Surrogate-model predictions

Task: estimate the surrogate HSE06 result for K replacing a Si atom paired with a F atom at an interstitial site in c-Si.
Answer: equilibrium binding energy at mid-gap 1.64 eV

Q: What does ML-estimated HSE06 give for lithium substituting for magnesium beside carbon substituting for magnesium in rock-salt MgO?
A: The complex binding energy with E_F at the conduction band's bottom is -0.46 eV.

Q: What does ML-HSE06 give for the 1NN complex of the Fe_i defect with an empty Hf lattice site in monoclinic HfO2 (remark: shallow levels aren't counted)?
A: The transition level above valence band (-1/-2) is 2.46 eV.

Q: What does ML-estimated HSE06 give for Y on In's site next to interstitial Ni in bixbyite In2O3 (remark: shallow levels aren't counted)?
A: The +1/0 level, VBM-referenced is 2.44 eV.

Task: estimate the ML-r2SCAN result for Ta interstitial carrying total charge +3 in HfSiO4 (zircon-type).
Answer: energy barrier for diffusion (excluding formation) 0.63 eV

Q: What does ML-predicted HSE06 give for a nearest-neighbor pair of the N vacancy and Re at a Ga site in wurtzite GaN [P63mc]?
A: The association energy for Re_Ga(+3) + v_N(+1) → Re_Ga–v_N(+4) is -1.27 eV.

Task: estimate the ML-predicted HSE06 result for a complex of S occupying one C site and the Cl_Si substitutional defect at nearest-neighbour separation in 4H-SiC [P63mc].
Answer: binding energy associated with Cl_Si(-2) + S_C(0) → Cl_Si–S_C(-2) 3.16 eV

Task: estimate the estimated r2SCAN result for the +3 state of Hf on interstitial sites in GaP (zinc-blende).
Answer: migration energy 2.01 eV